Estimates for ideal, clean interfaces

Within ML-r2SCAN+rVV10, a β-Co(111)/TiSe(10-10) stack is found to have a work per unit area to separate the interface into two free surfaces of 2.6 J/m².
CuAu(101) bonded to Ta-terminated Ta<sub>2</sub>N(10−11) was studied in ML-r2SCAN+rVV10 (remark: this method has passed no lab check, and failed one on pairs that react), where its reversible work per unit area to separate the interface into two free surfaces equals 3.82 J/m².
Within ML-r2SCAN+rVV10, a TaNi<sub>3</sub>(001)/YPt<sub>3</sub>(100) stack is found to have a work per unit area to separate the interface into two free surfaces of 4.24 J/m².
Within ML-r2SCAN+rVV10, Imm2 Cu2GeTe3(010) on Fd-3m HfMo2(110) is found to have a work per unit area to separate the interface into two free surfaces of 2.89 J/m².
Within ML-r2SCAN+rVV10, a Ta<sub>3</sub>B<sub>2</sub>(110)/LaNi<sub>2</sub>(111) stack is found to have a work per unit area to separate the interface into two free surfaces of 3.45 J/m².
an InGaO<sub>3</sub>(0001)/Sb<sub>2</sub>Te<sub>3</sub>(0001) stack was studied in ML-r2SCAN+rVV10, where its work per unit area to separate the interface into two free surfaces equals 0.31 J/m².
a cubic BN(110)/cubic CuI(110) stack was studied in ML-r2SCAN+rVV10, where its work per unit area to separate the interface into two free surfaces equals 0.36 J/m².
Within ML-r2SCAN+rVV10, a ThCu<sub>2</sub>P<sub>2</sub>(0001)/BeTe(111)A stack is found to have a work per unit area to separate the interface into two free surfaces of 1 J/m².
Within ML-r2SCAN+rVV10, a ZrNi<sub>3</sub>(10-10)/Mo(100) stack is found to have a work per unit area to separate the interface into two free surfaces of 4.66 J/m².
Pd(111) on WB(112) (α-MoB structure) was studied in ML-r2SCAN+rVV10 (remark: this method has passed no lab check, and failed one on pairs that react), where its reversible work per unit area to separate the interface into two free surfaces equals 4.15 J/m².
Re(0001) bonded to O-terminated PtCoO<sub>2</sub>(0001) was studied in ML-r2SCAN+rVV10 (remark: this method has passed no lab check, and failed one on pairs that react), where its reversible work per unit area to separate the interface into two free surfaces equals 3.8 J/m².
a NaCl(110)/BaSrTi<sub>2</sub>O<sub>6</sub>(100) [perovskite (110)] stack was studied in ML-r2SCAN+rVV10, where its work per unit area to separate the interface into two free surfaces equals 0.64 J/m².
Within ML-r2SCAN+rVV10, a Pt<sub>2</sub>Si<sub>3</sub>(0001)/Cu<sub>3</sub>Al(100) stack is found to have a work per unit area to separate the interface into two free surfaces of 2.67 J/m².
a PtSb(10-10)/Ti<sub>3</sub>AlC(100) stack was studied in ML-r2SCAN+rVV10, where its work per unit area to separate the interface into two free surfaces equals 2.44 J/m².
Within ML-r2SCAN+rVV10, a cubic La(111)/AlN(0001)B stack (remark: this method failed a lab check: work of separation) is found to have a work per unit area to separate the interface into two free surfaces of 2.55 J/m².
Within ML-r2SCAN+rVV10, a Pt<sub>2</sub>Si(100)/CuCrO<sub>2</sub>(1-102) stack (remark: this method failed a lab check: work of separation) is found to have a work per unit area to separate the interface into two free surfaces of 1.38 J/m².